Machine-learning estimates, not calculations

We ran estimated HSE06 on the Ca-on-Ga substitution with Cl at an interstitial site as its nearest neighbour in beta-Ga2O3 and found that its binding energy (positive if they attract) (between neutral defects) is 2.86 eV.
We ran ML-HSE06 on the Li_i defect in the first coordination shell of Se substituting for O in polar orthorhombic HfO2 and found that its neutral complex dissociation energy is 0.3 eV.
When the nearest-neighbour configuration of F occupying one Si site and the Si interstitial in 4H-SiC (P63mc) is calculated with ML-predicted HSE06, the binding energy for F_Si(0) + Si_i(+1) → F_Si–Si_i(+1) is 5.18 eV.
We ran ML-predicted HSE06 on the nearest-neighbour pair of In at a site normally held by Al and one La atom in place of a host Al atom in α-Al2O3 and found that its neutral complex dissociation energy is 0.12 eV.
We ran ML-HSE06 on Ge occupying one In site as a nearest neighbour of O at a site normally held by P in zinc-blende InP and found that its neutral-state association energy is 0.91 eV.
We ran surrogate HSE06 on sodium substituting for silicon next to an yttrium atom occupying a silicon site in alpha-quartz SiO2 (P3221) and found that its binding energy associated with Na_Si(0) + Y_Si(0) → Na_Si–Y_Si(0) is 2.78 eV.